Formula  Symmetry  System  Functional  Remark  Result
Cu  #225  isolated Ir impurity  ML-DFT-r2SCAN  -  dissolution energy from the elemental solute 0.34 eV
P-43m Cu3VSe4(110)/Fd-3m Si(110) interface  -  -  ML-r2SCAN+rVV10 with HSE06 band edges  -  Ev(Cu3VSe4) - Ev(Si) -0.38 eV
RbCsLiTlF6  #4  -  ML-DFT-HSE06  -  predicted energy band gap 5.36 eV
SrNi2S3  P41212  -  ML-DFT-r2SCAN  -  electron band mass 1.37 m0
Al5P3Te3  #116  at 300 K  ML-DFT-r2SCAN  -  lattice thermal conductivity κl in the absence of isotopic disorder 10.9 W/m-K
Pb0.5Ca0.5HfO3–Bi0.5La0.5ScO3 heterointerface, coherently strained to (001)-oriented LaInO3  -  -  an ML model of a dielectric-dependent hybrid + spin-orbit coupling  this method failed a lab check  Ec(La0.5Bi0.5ScO3) - Ec(Ca0.5Pb0.5HfO3) -0.89 eV
Ge0.875Si0.125–Ge0.625Si0.375 heterointerface, coherently strained to (001)-oriented Si  -  -  ML-HSE06 + spin-orbit coupling  this method failed a lab check  Ev(Si0.125Ge0.875) - Ev(Si0.375Ge0.625) 0.26 eV
SiMgBOxNy glass (Si:Mg:B = 80:15:5, O:N = 23:77)  -  -  ML-r2SCAN with HSE06's shift  a learned potential made the glass; this method failed a lab check  predicted Eg (Tauc) 4.73 eV
BeAl4Te7  #5  (100) face, from the bulk band edges  ML-r2SCAN+rVV10  -  VBM depth below vacuum 5.83 eV
In0.3125Al0.0625Ga0.625As0.6875Sb0.3125–Zn0.3125Cd0.5625Mg0.125S heterointerface, coherently strained to (001)-oriented InP  -  -  ML-HSE06 + spin-orbit coupling  this method failed a lab check  Ec(Zn0.3125Cd0.5625Mg0.125S) - Ec(In0.3125Al0.0625Ga0.625As0.6875Sb0.3125) 0.07 eV
In0.3125Al0.5625Ga0.125N–Ga0.1875Al0.8125N heterointerface, coherently strained to (0001)-oriented GaN  -  -  ML-HSE06 + spin-orbit coupling  this method failed a lab check  Ec(Al0.8125Ga0.1875N) - Ec(In0.3125Al0.5625Ga0.125N) 1.35 eV
Mg4InP5  #87  -  ML-DFT-HSE06  -  ΔEf -0.41 eV per atom
Cs2NbTeSb2  C2/m  -  ML-r2SCAN+rVV10  -  valence-band hole effective mass 1.71 m0
Rh3Hg2Br4  #2  -  ML-r2SCAN+D4  -  K0 23.4 GPa
Ca2RhGe  #123  -  ML-DFT-r2SCAN  -  plasma frequency 5.25 eV
RbKAl2Ta2O6F6  #8  -  ML-DFT-HSE06  -  predicted energy band gap 5.97 eV
Hf0.65Ta0.27Zr0.08O2.135 glass  -  -  ML-DFT-r2SCAN  a learned potential made the glass  ε(0) 19.5
Zn0.8125Mg0.1875O–Zn0.875Cd0.125O heterointerface, coherently strained to (10−10)-oriented ZnO  -  -  ML-HSE06 + spin-orbit coupling  this method failed a lab check  Ec(Cd0.125Zn0.875O) - Ec(Mg0.1875Zn0.8125O) -0.52 eV
Mn3Fe2Co4S12  P4mm  interstitial Mn, in the growth that favours it most  ML-r2SCAN with HSE06 band edges  further charges may be stable  formation energy with the Fermi level at midgap 1.12 eV
VNbPt4  #123  -  ML-DFT-r2SCAN  -  plasma frequency 4.90 eV
PbSnO3–Ba0.5Pb0.5Zr0.75Hf0.25O3 heterointerface, coherently strained to (001)-oriented KTa0.75Sb0.25O3  -  -  an ML model of a dielectric-dependent hybrid + spin-orbit coupling  this method failed a lab check  Ev(PbSnO3) - Ev(Ba0.5Pb0.5Zr0.75Hf0.25O3) -0.13 eV
Pd2Cu  #194  -  ML-DFT-r2SCAN  -  plasma frequency 5.17 eV
P6/mmm YSi2(10-11) on a P63mc AlN(0001)A substrate, fit 3  -  -  ML-r2SCAN+rVV10  this method failed a lab check  work of separation (WoS) 2.57 J/m^2
NaZnPO4  #14  oxygen-site fluorine  ML-DFT-HSE06  further charges may be stable  (0/−1) thermodynamic transition level above the valence band edge 4.20 eV
MnCu3As2H2O10  #143  -  ML-r2SCAN+U  -  ΔEf -1.27 eV per atom
ScRhAl  #67  -  ML-DFT-r2SCAN  -  plasma frequency 3.74 eV
SrCdO2  #166  (10-14) face, from the bulk band edges  ML-DFT-r2SCAN  -  VBM depth below vacuum 4.43 eV
Ge0.33As0.07S0.6 glass  -  -  an ML model of a learned potential  -  density ρ 2.94 g/cm3
ScGa2 on a Cd2SeTe(110) substrate  -  -  ML-DFT-r2SCAN  -  interface energy E_int 0.22 J/m^2
Ti3Ni2In3  C2/m  (100) surface  ML-DFT-r2SCAN  -  meta-GGA (r2SCAN) adsorption energy for *O -2.34 eV
DyNi9In2  P4/mbm  -  ML-DFT-r2SCAN  -  plasma energy ħω_p (r2SCAN) 3.15 eV
InP0.9375As0.0625–Al0.4375In0.5625As heterointerface, coherently strained to (001)-oriented GaP  -  -  ML-HSE06 + spin-orbit coupling  this method failed a lab check  Ev(InAs0.0625P0.9375) - Ev(In0.5625Al0.4375As) -0.21 eV